Estimates, from a fitted model

# ML-estimated heat of formation [eV/at.]; ML-estimated thermal conductivity [W/(m K)]; ML-estimated highest optical phonon frequency [cm⁻¹]
Gd0.5Ho0.5CoO2.968 | -2.63 3.60 690
GdMn3 (R-3m) | -0.15 4.42 260
ZrI4 (C2/c) | -1.01 0.76 230
Hg3AsBr9 | -0.54 0.338 260
CaCeO3 | -3.56 4.51 590
Rb2NaCeCl6 | -2.44 0.82 260
K2Cr2ZnS8 (P21/c) | -0.88 1.33 500
InTlO3 | -1.36 7.6 590